Estimates for ideal, clean interfaces

formula	method	remark	result
Sr3Sn2O7 (100)/cubic CdS (100) interface	ML-r²SCAN+rVV10	-	work of separation (WoS) 0.95 J m-2
Cu3Au (111)/thortveitite-structured Sc2Si2O7 (110) stack	ML-r²SCAN+rVV10	this method failed a lab check: a work of adhesion's change between two substrates	interfacial cleavage energy 0.79 J m-2